Estimated by a model fitted to DFT

beta-Si3N4 [P63/m], Al at a Si site paired with substitutional O on the N sublattice
functional: estimated HSE06
binding energy (positive if they attract) (Al_Si(-1) + O_N(-1) → Al_Si–O_N(-2)): -0.38 eV

C [Fd-3m], complex of Ga replacing a C atom and Mg replacing a C atom
functional: ML-estimated HSE06
pair binding energy (Ga_C(+1) + Mg_C(+1) → Ga_C–Mg_C(+2)): 4.7 eV

zinc-blende SiC, nearest-neighbor pair of a H_i interstitial and a Se atom occupying a C site
functional: ML-predicted HSE06
binding energy (positive if they attract) (Fermi level at mid-gap): 0.15 eV

2H-MoS2 [P63/mmc], nearest-neighbor pair of O at a S site and Al in place of one Mo atom
functional: surrogate HSE06
binding energy (positive if they attract) (Al_Mo(-1) + O_S(0) → Al_Mo–O_S(-1)): 0.41 eV

alpha-Al2O3 [R-3c], nearest-neighbor pair of interstitial Co and Hf at an Al site
functional: estimated HSE06
binding energy for Hf_Al(+1) + Co_i(+3) → Hf_Al–Co_i(+4): -1.24 eV

polar orthorhombic HfO2, As_O-Cd_Hf complex
functional: surrogate HSE06
fixed-charge binding energy for As_O(0) + Cd_Hf(-2) → As_O–Cd_Hf(-2): 0.56 eV

CaF2 [Fm-3m], complex of Al on the Ca site and a Ca vacancy
functional: estimated HSE06
binding energy (positive if they attract) (Al_Ca(+1) + v_Ca(+1) → Al_Ca–v_Ca(+2)): 0.22 eV

c-BN, 1NN complex of a vacancy on the N sublattice with one Sc atom in place of a host B atom
functional: ML-predicted HSE06
binding energy (positive if they attract) (Fermi level at the conduction band's bottom): 3.72 eV

bixbyite In2O3 [Ia-3], C atom occupying an In site next to Ta replacing an In atom
functional: ML-predicted HSE06
neutral complex dissociation energy: 0.45 eV

zinc-blende ZnTe, Al_Zn substitution next to Sn replacing a Zn atom
functional: ML-predicted HSE06
reaction energy gain for Al_Zn(+1) + Sn_Zn(+2) → Al_Zn–Sn_Zn(+3): -0.49 eV

α-quartz GeO2 [P3121], S substituting for O beside substitutional S on the O sublattice
functional: surrogate HSE06
pair binding energy at total charge +1: 0.87 eV

c-Si, one Ag atom in place of a host Si atom in the first coordination shell of the Se-on-Si substitution
functional: ML-predicted HSE06
neutral binding energy: 2.24 eV

zinc-blende BAs, nearest-neighbor pair of Ta in place of one B atom and a N_As substitution
functional: estimated HSE06
binding energy for all-neutral constituents: 1.54 eV

wurtzite GaN, O on N's site next to Re on Ga's site
functional: estimated HSE06
binding energy with the Fermi level at the valence band's top: -2.1 eV

monoclinic Ga2O3, Be on Ga's site next to W on Ga's site
functional: estimated HSE06
pair binding energy for a Fermi level at mid-gap: 1.12 eV

hexagonal La2O3, Na at a site normally held by La next to Si on the La sublattice
functional: surrogate HSE06
binding energy for Na_La(-2) + Si_La(-1) → Na_La–Si_La(-3): 0.1 eV